According to ML-DFT-HSE06, the Sb_V defect in Ag2VO2(SbO4) (space group P-1) (remark: further charges may be stable) has a transition level above valence band (+1/0) of 0.42 eV.

At the ML-r²SCAN with HSE06 band edges level, Cl vacancy in CuInCl4 (space group P-42c) (remark: further charges may be stable) shows a transition level above valence band (+1/0) of 1.29 eV.

According to ML-DD-RSH-CAM, the Y_Cd defect in AgCd2AlS4 (space group I-42m) (remark: further charges may be stable) has a transition level above valence band (+1/0) of 3.02 eV.

According to ML-DD-RSH-CAM, the V_Sb defect in cubic potassium cesium antimonide (remark: further charges may be stable) has a transition level above valence band (+1/0) of 2.05 eV.

According to ML-r²SCAN+rVV10 with HSE06 band edges, the S_Ga defect in Ga2Ge2S7 (space group Imm2) (remark: further charges may be stable) has a transition level above valence band (+1/0) of 0.70 eV.

At the ML-DFT-HSE06 level, the H_i defect in Ca5Ge2C3O15 (space group P1) (remark: further charges may be stable) shows a transition level above valence band (+1/0) of 3.77 eV.

According to ML-r²SCAN with HSE06 band edges, the S_i defect in Zn4MnS5 (space group I-4m2) (remark: further charges may be stable) has a transition level above valence band (+1/0) of 0.56 eV.

According to ML-r²SCAN+rVV10 with HSE06 band edges, Cd vacancy in K3Na3CdBr8 (space group R-3m) (remark: further charges may be stable) has a transition level above valence band (+1/0) of 0.74 eV.

According to ML-r²SCAN+rVV10 with HSE06 band edges, Fe on Mg's site in Cu2MgGeTe4 (space group I-42m) (remark: further charges may be stable) has a transition level above valence band (+1/0) of 0.12 eV.

According to ML-DFT-HSE06, the Lu_Y defect in yttrium mononitride (space group Fm-3m) (remark: further charges may be stable) has a transition level above valence band (+1/0) of 0.01 eV.

At the ML-r²SCAN with HSE06 band edges level, the Si_i defect in chalcopyrite cadmium silicon diphosphide (remark: further charges may be stable) shows a transition level above valence band (+1/0) of 1.26 eV.

According to ML-r²SCAN with HSE06 band edges, the Cu_i defect in argentous oxide (space group Pn-3m) (remark: further charges may be stable) has a transition level above valence band (+1/0) of 1.01 eV.